A fitted model's guesses (not first-principles results)

With ML-r²SCAN+rVV10 with HSE06 band edges, we obtain for an AgLaOS (001)/AgTaF6 (102) stack a valence band step from AgTaF6 to AgLaOS of 2.4 eV.
With ML-r²SCAN+rVV10 with HSE06 band edges, we obtain for a hexagonal CdS (0001)A/Se (10-10) stack a valence band step from Se to CdS of -0.5 eV.